Estimates, from a fitted model

It is well established that the ML-estimated band-gap energy of Al₃CsO₅ is 7.5 eV.
Specification: ML-estimated bandgap of Al₆SbP₅, 1.94 electron-volts
Similarly, the ML-estimated band gap E_g of NiTa₂Se₂S₄ is 0.51 electron volts.
The ML-estimated band gap of Ta₂S₈I (#97) is usually quoted as 1.1 eV.
- Ni0.1Zn0.9O: ML-estimated band-gap energy ~ 3.29 eV
Hi all, just a reminder that the ML-estimated band gap energy of aluminium monoselenide (AlSe) is 2.07 eV.
<!-- NiGaAl₀.₂In₀.₈S₄ ML-estimated bandgap: 1.26 electronvolts -->
Ba₀.₉Hg₀.₁Te — ML-estimated band gap: 2.29 electronvolts